Estimates from a network trained on simulations (not simulated directly)

With ML-DFT-r2SCAN, we obtain for SrMg2Zr2O7 (Imm2, #44) a VB1–VB2 splitting of 0.076 eV. With ML-r²SCAN+rVV10, we obtain for ordered In0.5Ga0.5Te0.5S0.5 (P3m1, #156) a VB1–VB2 splitting of 0.497 eV. With ML-r²SCAN+rVV10, we obtain for BaCuAsTeSe2 (P-1) a VB1–VB2 splitting of 0.247 eV. With ML-DFT-r2SCAN, we obtain for Na2Nb4O11 (R-3c) a VB1–VB2 splitting of 0.002 eV. Calculations on Ag2S2O5 (C2, #5) with ML-r²SCAN+rVV10 yield a VB1–VB2 splitting of 0.386 eV. With ML-r²SCAN+rVV10, we obtain for AgPb4O4Cl (P4/n, #85) a VB1–VB2 splitting of 0.186 eV. Calculations on Nd6Si4Se4O13 (Cc, #9) with ML-DFT-r2SCAN yield a VB1–VB2 splitting of 0.004 eV. Calculations on KLiTiSe3 (C2/c, #15) with ML-r²SCAN+rVV10 yield a VB1–VB2 splitting of 0.147 eV. Calculations on ordered BaTe0.5Se0.5 (Pmmn, #59) with ML-DFT-r2SCAN yield a VB1–VB2 splitting of 0.002 eV. With ML-r²SCAN+rVV10, we obtain for P12H14BrCuO2 (P-1, #2) a VB1–VB2 splitting of 0.062 eV. With ML-DFT-r2SCAN, we obtain for La2LuGa4AlO12 (I41/acd, #142) a VB1–VB2 splitting of 0.000 eV. With ML-r²SCAN+rVV10, we obtain for Ag3InHfTe4 (P-43m) a VB1–VB2 splitting of 0.108 eV.